Machine-learning estimates, not calculations

ML-r²SCAN+rVV10 run on WTe2(001) [Pmn2_1] covered by Cr3C(001) [Pnma] finished: ideal work of separation = 1.8 J m-2
ML-r²SCAN+rVV10 run on Cs2ZrCl6(110) [Fm-3m] covered by AlSb(110) [F-43m] finished: ideal work of separation = 0.2 J m-2
ML-r²SCAN+rVV10 run on Fd-3m Ge(100) on P-4m2 Ga2AsP(001) [zincblende (100)] finished: ideal work of separation = 1.3 J m-2
ML-r²SCAN+rVV10 run on SnO2(110) [P4_2/mnm] covered by Cs2S3(110) [Cmc2_1] finished: ideal work of separation = 0.6 J m-2
ML-r²SCAN+rVV10 run on P63/mmc Zn(0001) on Cmcm YGe(111) finished: ideal work of separation = 1.5 J m-2
ML-r²SCAN+rVV10 run on Re(0001) on WSi-ended W5Si3(110) (W5Si3 structure) (remark: this method has passed no lab check, and failed one on pairs that react) finished: ideal work of separation = 5 J m-2
ML-r²SCAN+rVV10 run on Cu2CdSnTe4(001) [I-42m] covered by AgLaOS(001) [P4/nmm] finished: ideal work of separation = 0.9 J m-2
ML-r²SCAN+rVV10 run on ScPO4(100) [I4_1/amd] covered by YPd3(111) [Pm-3m] (remark: this method failed a lab check: work of separation) finished: ideal work of separation = 1 J m-2
ML-r²SCAN+rVV10 run on Fe(110) on Pd2Si(10−11) (Fe2P structure) (remark: this method has passed no lab check, and failed one on pairs that react) finished: ideal work of separation = 3.3 J m-2
ML-r²SCAN+rVV10 run on Si3N4(0001) [P6_3/m] covered by C(0001) [P6_3/mmc] (remark: this method failed a lab check: work of separation) finished: ideal work of separation = 0.3 J m-2
ML-r²SCAN+rVV10 run on PdCoO2(01-12) [R-3m] covered by Ta2C(0001) [P-3m1] finished: ideal work of separation = 4.2 J m-2
ML-r²SCAN+rVV10 run on AlF3(01-12) [R-3c] covered by IrF3(10-11) [R-3c] finished: ideal work of separation = 0.3 J m-2
ML-r²SCAN+rVV10 run on P63/mmc Re(0001) on P63/mmc Os(10-11) finished: ideal work of separation = 6.8 J m-2
ML-r²SCAN+rVV10 run on LiPd(10-10) [P-6m2] covered by TiN(100) [Fm-3m] finished: ideal work of separation = 2 J m-2
ML-r²SCAN+rVV10 run on TiS3(001) [P2_1/m] covered by CrO2(110) [P4_2/mnm] (remark: this method failed a lab check: work of separation) finished: ideal work of separation = 0.5 J m-2
ML-r²SCAN+rVV10 run on Re(0001) on LaAlO3(11−20) (rhombohedral perovskite structure) (remark: this method failed a lab check: a work of adhesion's change between two substrates) finished: ideal work of separation = 1.5 J m-2
ML-r²SCAN+rVV10 run on TiB2(0001) [P6/mmm] covered by Al(100) [Fm-3m] finished: ideal work of separation = 4.4 J m-2
ML-r²SCAN+rVV10 run on LaPt2(100) [Fd-3m] covered by ScAl3(100) [Pm-3m] finished: ideal work of separation = 3.5 J m-2
ML-r²SCAN+rVV10 run on PdSe2(001) [Pbca] covered by ThN(100) [Fm-3m] (remark: this method failed a lab check: work of separation) finished: ideal work of separation = 1.8 J m-2
ML-r²SCAN+rVV10 run on Fm-3m HfB12(100) on Pm-3m LaSn3(100) finished: ideal work of separation = 2.2 J m-2
ML-r²SCAN+rVV10 run on ZrNi3(10-10) [P6_3/mmc] covered by Pt2Si(101) [I4/mmm] finished: ideal work of separation = 3.6 J m-2
ML-r²SCAN+rVV10 run on RuAs2(010) [Pnnm] covered by SrCN2(11-20) [R-3m] finished: ideal work of separation = 0.8 J m-2
ML-r²SCAN+rVV10 run on SrF2(110) [Fm-3m] covered by Re(10-10) [P6_3/mmc] (remark: this method failed a lab check: work of separation) finished: ideal work of separation = 0.6 J m-2
ML-r²SCAN+rVV10 run on Li2S(110) [Fm-3m] covered by Na2S(111) [Fm-3m] finished: ideal work of separation = 0.4 J m-2
ML-r²SCAN+rVV10 run on Pm-3m ScPd3(110) on P21/m MoTe2(001) finished: ideal work of separation = 1.5 J m-2
ML-r²SCAN+rVV10 run on ScAlO3(100) [Pnma] covered by Mo3Te4(11-20) [R-3] (remark: this method failed a lab check: work of separation) finished: ideal work of separation = 0.6 J m-2
ML-r²SCAN+rVV10 run on NaLuS2(0001) [R-3m] covered by YOF(0001) [R-3m] finished: ideal work of separation = 0.4 J m-2
ML-r²SCAN+rVV10 run on Cmcm NiB(111) on Pmn21 Ag3PSe4(010) (remark: this method failed a lab check: work of separation) finished: ideal work of separation = 0.9 J m-2
ML-r²SCAN+rVV10 run on ZrS(001) [P4/nmm] covered by NbIr3(110) [Pm-3m] finished: ideal work of separation = 2.6 J m-2
ML-r²SCAN+rVV10 run on Rh(111) [Fm-3m] covered by MoO2(001) [P4_2/mnm] finished: ideal work of separation = 2.4 J m-2
ML-r²SCAN+rVV10 run on CuAu(101) on top of rutile-type GeO2(101) (remark: this method failed a lab check: a work of adhesion's change between two substrates) finished: ideal work of separation = 1 J m-2
ML-r²SCAN+rVV10 run on YSi(111) [Cmcm] covered by ThRh3(100) [Pm-3m] finished: ideal work of separation = 4 J m-2